Neural-network predictions for known or invented materials.

Within ML-r²SCAN with HSE06 band edges, AuPb2 on In2AsP(001) (remark: this method failed a lab check) is found to have a Schottky barrier height for electrons of 0.09 eV.

the (011̄2) trigonal Mo₃GaSi₅ surface (P3₂21, no. 154) was studied in ML-r2SCAN meta-GGA, where its vacuum work function equals 4.42 eV.

A C-for-O substitution (C_O) in monoclinic Cd₃(PO₄)₂ (P2₁/c, no. 14) was studied in ML-HSE06 hybrid DFT (remark: further charges may be stable), where its charge-state transition level (0/-) referenced to the VBM equals 3.21 eV.

monoclinic MgMn₇I₈Br₈ (P2₁, no. 4) was studied in ML-r²SCAN+rVV10, where its bulk modulus B0 equals 19.9 GPa.